Q: What does ML-r2SCAN+rVV10 give for Im-3m Na(100) on F-43m GaSb(110) (remark: this method failed a lab check)?
A: The work of separation is 0.87 J/m².

Task: estimate the ML-r2SCAN+rVV10 result for cubic Na₂S(111)/α-AlAsO₄(011̄2) (remark: this method failed a lab check).
Answer: work of separation 0.96 J/m²

Q: What does ML-r2SCAN+rVV10 give for Pnma PbBr2(001) on Pnma GeS(100) (remark: this method failed a lab check)?
A: The work of separation is 0.29 J/m².

Q: What does ML-r2SCAN+rVV10 give for cubic ScAl₃(110)/α-BiTaO₄(110) (remark: this method failed a lab check)?
A: The work of separation is 2.36 J/m².

Task: estimate the ML-r2SCAN+rVV10 result for tetragonal RbAlF₄(001)/wurtz-stannite AgCd₂GaS₄(100) (remark: this method failed a lab check).
Answer: work of separation 0.12 J/m²

Q: What does ML-r2SCAN+rVV10 give for orthorhombic OsAs₂(101)/cubic GaAs(110) (remark: this method failed a lab check)?
A: The work of separation is 1.44 J/m².

Q: What does ML-r2SCAN+rVV10 give for orthorhombic KO(111)/tetragonal HfO₂(100) (remark: this method failed a lab check)?
A: The work of separation is 0.92 J/m².

Q: What does ML-r2SCAN+rVV10 give for trigonal La₂O₃(0001)/antifluorite K₂S(111) (remark: this method failed a lab check)?
A: The work of separation is 0.32 J/m².

Q: What does ML-r2SCAN+rVV10 give for fcc Al(100)/skutterudite CoSb₃(110) (remark: this method failed a lab check)?
A: The work of separation is 1.82 J/m².

Task: estimate the ML-r2SCAN+rVV10 result for triclinic CaGe₂O₅(010)/orthorhombic GeS(001) (remark: this method failed a lab check).
Answer: work of separation 0.46 J/m²

Task: estimate the ML-r2SCAN+rVV10 result for hexagonal MoTe₂(0001)/half-Heusler TaRuSb(110) (remark: this method failed a lab check).
Answer: work of separation 0.92 J/m²

Task: estimate the ML-r2SCAN+rVV10 result for tetragonal Pb₂ZrTiO₆(100) [perovskite (110)]/cubic LaSb(100) (remark: this method failed a lab check).
Answer: work of separation 1.27 J/m²

Task: estimate the ML-r2SCAN+rVV10 result for Pm-3m HfIr3(100) on C2/m Y2Si2O7(110) (remark: this method failed a lab check).
Answer: work of separation 1.63 J/m²

Q: What does ML-r2SCAN+rVV10 give for Fm-3m RbF(100) on Pna21 CdP2(100) (remark: this method failed a lab check)?
A: The work of separation is 0.36 J/m².

Q: What does ML-r2SCAN+rVV10 give for cubic ZnS(110)/cubic YNiBi(110) (remark: this method failed a lab check)?
A: The work of separation is 0.97 J/m².

Q: What does ML-r2SCAN+rVV10 give for R-3c CaCO3(10-14) on Fm-3m SrO(100), fit 2 (remark: this method failed a lab check)?
A: The work of separation is 0.69 J/m².